Surrogate-model predictions

Formula; Functional; Work per unit area to separate the interface into two free surfaces [J m⁻²]
Fm-3m Co2FeAl(111)/Pm-3m LiTl(100) interface; ML-estimated r2SCAN+rVV10; 2.45
P42/mnm SnO2(100)/R-3m AgInO2(01-12) interface; ML-estimated r2SCAN+rVV10; 1.29